Approximate values from a learned model (not first-principles results):

Within ML-r2SCAN meta-GGA, the monoclinic Sn3Pd12I (011) surface (space group C2) is found to have a WF of 4.57 eV.
Within ML-HSE06 hybrid DFT, the (20-1) surface of Ba2Bi2O2S3 (space group C2/m) (from the bulk band edges) is found to have an ionization potential (IP) of 5.09 eV.